Calculated results with some random noise added

1. beta-Ga2O3 [C2/m], substitutional Zn on the Ga site adjacent to substitutional S on the O site: approximate HSE06 energy gain upon S_O(+2) + Zn_Ga(-1) → S_O–Zn_Ga(+1) 1.37 eV
2. HfZrO4 [Pc], substitutional Y on the Hf site and the N-on-O substitution side by side, an ordered alloy: approximate HSE06 (remark: the host may rearrange around N_O–Y_Hf(+6); N_O–Y_Hf(+6) may not be converged; the host may rearrange around N_O–Y_Hf(+4); N_O–Y_Hf(+4) may not be converged) transition level above valence band (+6/+4) 0.17 eV
3. monoclinic HfO2 [P21/c], 1NN complex of one Ta atom in place of a host Hf atom with substitutional Si on the Hf site: approximate HSE06 pair binding energy (Si_Hf(0) + Ta_Hf(+1) → Si_Hf–Ta_Hf(+1)) 0.43 eV
4. 4H-SiC, 1NN complex of substitutional Al on the Si site with the V_Si defect: approximate HSE06 (remark: Al_Si–v_Si(-4) may not be converged; Al_Si–v_Si can rearrange into a lower defect; v_Si can rearrange into a lower defect) pair binding energy at total charge -4 -1.09 eV